Machine-learning estimates, not calculations

Q: What does ML-HSE06 give for the Sc_Si–B_Si complex in alpha-quartz silica (remark: shallow levels aren't counted)?
A: The ε(-/2-) − E_v is 3.65 eV.

Q: What does ML-estimated HSE06 give for the complex formed by the vanadium interstitial and Bi on a lattice site in c-silicon (remark: shallow levels aren't counted)?
A: The ε(2+/+) − E_v is 0.57 eV.

Q: What does ML-predicted HSE06 give for the N_i–Mg_Si complex in 4H-silicon carbide [P6_3mc, #186] (remark: shallow levels aren't counted)?
A: The ε(-/2-) − E_v is 2.43 eV.

Q: What does estimated HSE06 give for Li on Al's site next to Y on Al's site in α-Al2O3 [R-3c] (remark: shallow levels aren't counted)?
A: The ε(-/2-) − E_v is 1.76 eV.

Q: What does ML-estimated HSE06 give for the Ca_Hf–Ag_Hf complex in monoclinic hafnium oxide (remark: shallow levels aren't counted)?
A: The acceptor ionization energy (0/-) is 0.8 eV.

Task: estimate the surrogate HSE06 result for the Si_O–N_O complex in HZO (HfZrO4) [Pc, #7] (ordered alloy phase) (remark: shallow levels aren't counted).
Answer: ε(-/3-) − E_v 4.02 eV

Q: What does estimated HSE06 give for the V_Zn–Sr_Zn complex in wurtzite zinc oxide (remark: shallow levels aren't counted)?
A: The ε(-/2-) − E_v is 1.24 eV.

Q: What does surrogate HSE06 give for the Y_In–Li_In complex in zincblende indium phosphide [F-43m, #216] (remark: shallow levels aren't counted)?
A: The ε(-/2-) − E_v is 0.44 eV.

Task: estimate the ML-estimated HSE06 result for the Fe_i–Cl_i complex in tetragonal rutile tin dioxide (remark: shallow levels aren't counted).
Answer: ε(2+/+) − E_v 2.22 eV

Task: estimate the ML-HSE06 result for C on O's site next to Sn on Si's site in ZrSiO4 [I41/amd] (remark: shallow levels aren't counted).
Answer: ε(2+/0) − E_v 3.17 eV

Task: estimate the estimated HSE06 result for the O_i–P_N complex in hexagonal gallium nitride (remark: shallow levels aren't counted).
Answer: ε(2+/0) − E_v 0.98 eV

Task: estimate the estimated HSE06 result for the Sc_Zn–Ba_In complex in IGZO (InGaZnO4) [P2/m, #10] (ordered alloy phase) (remark: shallow levels aren't counted).
Answer: ε(+/0) − E_v 0.49 eV